Machine-learning estimates, not calculations

1. Fd-3m YPt2(110) on Pm-3m ZrIr3(100): ML-estimated r2SCAN+rVV10 work of separation 3.81 J/m²
2. copper (001)/bismuth oxychloride (001) interface: ML-estimated r2SCAN+rVV10 (remark: this method failed a lab check: a work of adhesion's change between two substrates) work of separation 0.56 J/m²
3. yttrium monoselenide (100) [Fm-3m]/Co2MnSn (100) [Fm-3m] junction: ML-estimated r2SCAN+rVV10 work of separation 2.69 J/m²
4. thorium mononitride (100) [Fm-3m]/molybdenum (110) [Im-3m] junction: ML-estimated r2SCAN+rVV10 work of separation 2.8 J/m²
5. lanthanum (001)/rock salt-structured tantalum nitride (001) interface: ML-estimated r2SCAN+rVV10 (remark: this method has passed no lab check, and failed one on pairs that react) work of separation 1.99 J/m²
6. copper (111) [Fm-3m]/lead iodide (0001) [P63mc] junction: ML-estimated r2SCAN+rVV10 (remark: this method failed a lab check: work of separation) work of separation 0.42 J/m²
7. barium (110)/ditantalum boride (101) interface: ML-estimated r2SCAN+rVV10 (remark: this method has passed no lab check, and failed one on pairs that react) work of separation 1.93 J/m²
8. lead fluorobromide (001) [P4/nmm]/silver sulfate (001) [Fddd] junction: ML-estimated r2SCAN+rVV10 work of separation 0.42 J/m²
9. I4/mcm Ta2Si(112) on F-43m InP(111)B: ML-estimated r2SCAN+rVV10 (remark: this method failed a lab check: work of separation) work of separation 3.28 J/m²
10. lithium chloride (100) [Fm-3m]/strontium nitride bromide (10-11) [R-3m] junction: ML-estimated r2SCAN+rVV10 work of separation 0.38 J/m²
11. strontium fluoride (111) [Fm-3m]/hafnium diselenide (0001) [P-3m1] junction: ML-estimated r2SCAN+rVV10 work of separation 0.24 J/m²
12. Co2MnSn (100) [Fm-3m]/lanthanum monosulfide (100) [Fm-3m] junction: ML-estimated r2SCAN+rVV10 work of separation 2.5 J/m²
13. Fm-3m Ag(110) on P21/m In6S7(100): ML-estimated r2SCAN+rVV10 (remark: this method failed a lab check: work of separation) work of separation 1.2 J/m²
14. C2/m Pt3Si(110) on Fm-3m Pt(111): ML-estimated r2SCAN+rVV10 work of separation 3.83 J/m²
15. vanadium dihydride (111) [Fm-3m]/diplatinum silicide (101) [I4/mmm] junction: ML-estimated r2SCAN+rVV10 work of separation 2.08 J/m²
16. CuMnAs (001) [P4/nmm]/lead chlorofluoride (001) [P4/nmm] junction: ML-estimated r2SCAN+rVV10 (remark: this method failed a lab check: work of separation) work of separation 0.52 J/m²
17. potassium cuprate(III) (110) [Cmcm]/zinc metasilicate (100) [C2/c] junction: ML-estimated r2SCAN+rVV10 work of separation 1.1 J/m²
18. strontium hafnate (010) [Pnma]/calcium stannate (01-12) [R-3] junction: ML-estimated r2SCAN+rVV10 work of separation 2.67 J/m²
19. calcium (111) [Fm-3m]/RbErO2 (0001) [R-3m] junction: ML-estimated r2SCAN+rVV10 (remark: this method failed a lab check: work of separation) work of separation 0.15 J/m²
20. Pm-3n Mo3Ga(111) on Fm-3m ZrO2(111): ML-estimated r2SCAN+rVV10 (remark: this method failed a lab check: work of separation) work of separation 1.99 J/m²
21. tungsten disilicide (110) [I4/mmm]/antimony trisulfide (100) [Pnma] junction: ML-estimated r2SCAN+rVV10 (remark: this method failed a lab check: work of separation) work of separation 1.17 J/m²
22. palladium (110) [Fm-3m]/potassium azide (100) [I4/mcm] junction: ML-estimated r2SCAN+rVV10 (remark: this method failed a lab check: work of separation) work of separation 0.82 J/m²
23. magnesium oxide (100) [Fm-3m]/cadmium oxide (100) [Fm-3m] junction: ML-estimated r2SCAN+rVV10 work of separation 0.81 J/m²
24. Pm-3m LaPd3(100) on Fm-3m ThSe(100): ML-estimated r2SCAN+rVV10 work of separation 2.76 J/m²